Predictions of a model fitted to DFT.

According to ML-HSE06, orthorhombic C12H12EuRbF12 (space group C2221, no. 20) has a predicted band gap of 2.7 eV.
At the ML-r2SCAN level, the neutral point defect V_Sn in hexagonal Hf3Sn (space group P63/mmc, no. 194) (Sn-rich) shows an E_form of 3.7 eV.
At the ML-r2SCAN+U level, BaCaCrF7 (space group P21/c) shows a predicted band gap of 4.2 eV.
According to ML-r2SCAN, the (2-10) surface of Ba5Ca5SiGeN4 (space group P-1) has a work function φ of 2.2 eV.
At the ML-r2SCAN level, a (02-21) slab of trigonal Pd6Cu5Se (space group P3121, no. 152) shows a r2SCAN-calculated adsorption energy E_ads for NH2 of -0.1 eV.
At the ML-r2SCAN level, orthorhombic Cu3VTe2S2 (space group Cmm2, no. 35) shows an electron band mass of 1.9 m₀.
At the ML-r2SCAN level, tetragonal Mg2OsO6 (space group P42/mnm, no. 136) shows an electron band mass of 1.4 m₀.
At the ML-r2SCAN and r2SCAN+rVV10 level, monoclinic Al2InRhSe3S3 (space group Cm, no. 8) shows an ε(0) of 11.
According to ML-r2SCAN with hybrid band edges, the amorphous Si2Ba2O7/Si interface (remark: a learned potential made the glass; this method failed a lab check) has an electron barrier height of 2.0 eV.
At the ML model of a dielectric-dependent hybrid+SOC level, β-(AlxGa1−x)2O3 (x = 0.625)/β-Al0.25In0.25Ga1.5O3, pseudomorphic on β-Ga2O3(−201) (remark: this method failed a lab check) shows a valence band step from β-Al0.25In0.25Ga1.5O3 to β-Al1.25Ga0.75O3 of -0.4 eV.
At the ML-r2SCAN level, tetragonal RbGeF3 (space group I4mm, no. 107) shows a predicted band gap of 4.2 eV.
At the ML-r2SCAN+rVV10 level, Ar(100) on top of LuMg(100) (remark: this method failed a lab check) shows an ideal work of separation (W_sep) of 0.2 J/m2.
According to ML-r2SCANh, HoAsO4 (space group I41/amd) (remark: without LO-TO splitting) has a highest optical phonon frequency at Γ of 915 cm-1.
At the ML-r2SCAN+U level, triclinic KMnCr2O8 (space group P-1, no. 2) shows a valence-band hole effective mass of 8 m₀.
At the ML-r2SCAN+rVV10 level, Ir(001) on C-ended W2C(110) (ζ-Fe2N structure) (remark: this method failed a lab check) shows a separation work of 4.5 J/m2.
At the ML-r2SCAN+rVV10 level, monolayer SnS on a Td-MoTe2 electrode shows an unrelaxed work of adhesion of 0.3 J/m2.